Estimates from a network trained on simulations for possibly hypothetical materials

When amorphous C₀.₉Si₀.₀₈Ni₀.₀₂ (ρ = 2.865 g/cm³) is calculated with ML-r2SCAN+rVV10 (remark: a learned potential made the glass), the modulus of elasticity in tension is 452 GPa.
We ran ML-r2SCAN+rVV10 on C12H12N4MnO4 (space group Fddd) and found that its modulus of rigidity (G) is 8 GPa.